Machine-learning estimates:

Cs2ThCl6 (P-3m1); ML-r2SCAN+rVV10; conduction-band effective mass: 14.1 m_0
ZrCuTlTe3 (#11), Zr-on-Cu antisite defect, optimal growth conditions for forming the defect; ML-r2SCAN+rVV10 with HSE06 band edges (remark: further charges may be stable); defect formation energy at mid-gap: 1.94 eV
a-Si0.58Al0.31Sr0.11O1.02N0.48; ML-r²SCAN (remark: a learned potential made the glass); formation energy: -2.38 eV atom⁻¹
CsC6O3NH4 (P21/c), at 300 K; ML-r²SCAN; monoisotopic lattice thermal conductivity: 0.89 W/(m K)
BaLu2PdO5 (Pnma), (001) surface, from the bulk band edges; ML-r²SCAN; ionization potential (IP): 4.58 eV
Gd2Sr2O2Se3(20-1) surface (#12), from the bulk band edges; ML-r²SCAN; ionization potential (IP): 5.11 eV
AuGa2/In2AsP(001) Schottky junction; ML-r²SCAN; interface energy: 0.54 J m⁻²
amorphous SiO2/HfO2 stack with a layer of uranium oxide at a cation areal density of 3.6×10¹⁴ cm⁻²; ML-r²SCAN (remark: a learned potential made the glass; this method failed a lab check; the HfO2 is largely crystalline); ΔVt: -0.257 V